Rough figures, taken from calculations and perturbed at random

approximate hybrid DFT (HSE06) run on wurtzite AlN (space group P63mc), Mg on Al's site next to Si on Al's site finished: association energy (neutral defects, positive means attraction) = 6.01 eV
approximate hybrid DFT (HSE06) run on corundum (Al2O3), complex formed by an O vacancy and a F-for-O substitution finished: association energy (F_O• + V_O• → (F_O-V_O)••, positive means attraction) = -0.56 eV
approximate hybrid DFT (HSE06) run on wurtzite GaN (space group P6_3mc), complex formed by a Zn-for-Ga substitution and a C-for-N substitution finished: association energy (C_N′ + Zn_Ga′ → (C_N-Zn_Ga)′′, positive means attraction) = -1.41 eV
approximate hybrid DFT (HSE06) run on 4H-SiC, complex formed by a C vacancy and an O-for-C substitution finished: association energy (O_C•• + V_C•• → (O_C-V_C)••••, positive means attraction) = -0.86 eV
approximate hybrid DFT (HSE06) run on alpha-quartz SiO2 (space group P3_221), complex formed by an O vacancy and a Zr-for-Si substitution finished: association energy (Fermi energy at the conduction band edge, positive means attraction) = 0.7 eV